Predictions of a model fitted to DFT for materials that may not exist.

ML-r2SCAN+rVV10 predicts that C24H20BRb (I-42m) has an electron effective mass me* along the c direction of 2.59 m_e. ML-r2SCAN predicts that ilmenite-type potassium metaantimonate has an electron effective mass me* along the c direction of 0.57 m_e. ML-r2SCAN predicts that the zinc calcium oxide ZnCa3O4 (I-42m) has an electron effective mass me* along the c direction of 0.44 m_e. ML-r2SCAN+rVV10 gives cesium plutonyl chloride (C2/m) an electron effective mass me* along the c direction of 18.7 m_e. ML-r2SCAN+rVV10 gives the gadolinium copper sulfide GdCuS2 (R-3m) an electron effective mass me* along the c direction of 0.95 m_e. ML-r2SCAN+rVV10 gives the beryllium magnesium antimonide BeMg2Sb2 (P-3m1) an electron effective mass me* along the c direction of 0.40 m_e. ML-r2SCAN gives the rubidium strontium rhenium nitride RbSr2ReN4 (C2) an electron effective mass me* along the c direction of 1.25 m_e. ML-r2SCAN predicts that Hf3Ta3Nb2Ga2O20 (P3) has an electron effective mass me* along the c direction of 6.9 m_e. ML-r2SCAN+rVV10 predicts that Ga6ThTe8 (P-3m1) has an electron effective mass me* along the c direction of 0.94 m_e. ML-r2SCAN+U+rVV10 predicts that the rubidium lead chromium iodide RbPbCrI6 (Pnma) has an electron effective mass me* along the c direction of 6.9 m_e. ML-r2SCAN gives Ba7SrTa32O88 (P312) an electron effective mass me* along the c direction of 2.82 m_e. ML-r2SCAN+rVV10 gives the lithium silver tin bromide LiAgSn2Br6 (Pmna) an electron effective mass me* along the c direction of 1.06 m_e. ML-r2SCAN+U+rVV10 predicts that KCaMn3Br4Cl6 (P-31c) has an electron effective mass me* along the c direction of 20.2 m_e. ML-r2SCAN+U+rVV10 predicts that the cesium beryllium iodide Cs3BeI5 (I4/mcm) has an electron effective mass me* along the c direction of 0.59 m_e. ML-r2SCAN predicts that the calcium aluminum niobium oxide CaAlNbO5 (C2/c) has an electron effective mass me* along the c direction of 0.75 m_e. ML-r2SCAN gives lithium magnesium germanate (Pmn2_1) an electron effective mass me* along the c direction of 0.45 m_e.